compound  symmetry  system  functional  remark  result
CaGe4Te5  I4/mmm  (110) surface  ML-r²SCAN+rVV10  -  ionization potential (IP) 4.5 eV
In0.875Ga0.125As0.5Sb0.5/Hg0.1875Zn0.8125Se0.25Te0.75 on AlSb(110)  -  -  ML-HSE06 + spin-orbit coupling  this method failed a lab check  conduction band offset of Hg$_{0.1875}$Zn$_{0.8125}$Se$_{0.25}$Te$_{0.75}$ with respect to In$_{0.875}$Ga$_{0.125}$As$_{0.5}$Sb$_{0.5}$ 0.5 eV
CaPbO$_{3}$ (calcium metaplumbate)  P1, #1  -  ML-HSE06  -  formation enthalpy -1.7 eV/atom
Y(SO4)Cl  P-1  -  ML-r2SCAN  -  electron effective mass 2.0 m₀
SrSi7N10  Pc  Sb on Si's site  ML-r²SCAN with HSE06 band edges  further charges may be stable  trap level E$_{t}$ − E$_{v}$ (0/-) 3.2 eV
film of a-Y$_{0.6}$Dy$_{0.4}$O$_{1.5}$ on ML WS$_{2}$  -  -  ML-r²SCAN with hybrid band edges  a learned potential made the glass; this method failed a lab check; 4f levels left out  electron barrier height 3.1 eV
CuAs$_{2}$O$_{6}$  P2$_{1}$/c, #14  substitutional Rh on the O site  ML-DD-RSH-CAM  further charges may be stable  trap level E$_{t}$ − E$_{v}$ (0/-) 4.4 eV
TiZr$_{19}$Si$_{4}$Te$_{4}$  C2/m, #12  -  ML-r²SCAN+rVV10  -  Drude plasma frequency 1.9 eV
BaSrTi2O6  P4mm  -  ML-r²SCAN, quasi-harmonic to first order  -  direction-averaged linear expansion coefficient α$_{L}$(300 K) computed with the r2SCAN functional 10 10⁻⁶/K
GeS2  P21/c  Ga on Ge's site  ML-r²SCAN+rVV10 with HSE06 band edges  further charges may be stable  trap level E$_{t}$ − E$_{v}$ (0/-) 1.0 eV
InAu$_{4}$Y  F$\bar{4}$3m, #216  -  ML-r2SCAN  -  Drude plasma frequency 1.6 eV
non-crystalline Hf$_{0.65}$Ge$_{0.29}$Zr$_{0.06}$O$_{2}$  -  -  ML-r2SCAN  a learned potential made the glass  total dielectric constant (electronic + ionic) 15